1. Na4HfZnMo2O11 (P-1): ML-r²SCAN r2SCAN high-frequency relative permittivity 3.65
2. Ca2HfZrC5N8 (P21/c): ML-HSE high-frequency dielectric constant ε∞ 4.21
3. Nb2CdSiSeS3 (Cm): ML-r²SCAN high-frequency dielectric constant ε∞ 13.1
4. PrNd7Ag8Se16 (P212121): ML-r²SCAN high-frequency dielectric constant ε∞ 8.4
5. Sm3Si6N11 (P4bm): ML-r²SCAN high-frequency dielectric constant ε∞ 4.98
6. Sr2BiSbO6 (R-3): ML-HSE high-frequency dielectric constant ε∞ 4.39
7. K2PdC2 (P-3m1): ML-r²SCAN high-frequency dielectric constant ε∞ 4.84
8. As2P9 (C2/c): ML-HSE high-frequency dielectric constant ε∞ 8.3
9. ZrPN3 (C2/c): ML-r²SCAN high-frequency dielectric constant ε∞ 6.66
10. LaF3 (P6/mmm): ML-HSE high-frequency dielectric constant ε∞ 2.57
11. BaGa4O7 (C2/c): ML-r²SCAN high-frequency dielectric constant ε∞ 3.17
12. Cs2MoF6 (P-3m1): ML-HSE high-frequency dielectric constant ε∞ 2.27
13. Ba2CrNbS6 (C2/m): ML-HSE high-frequency dielectric constant ε∞ 9.2
14. CdLa2O4 (Cc): ML-r2SCAN and HSE06 high-frequency dielectric constant ε∞ 4.23
15. Ba5Cr3O13 (P21): ML-r2SCAN+U and PBEsol+U high-frequency dielectric constant ε∞ 4.52
16. Cd15NiSi16N32 (P1): ML-r2SCAN and PBEsol+U high-frequency dielectric constant ε∞ 6.09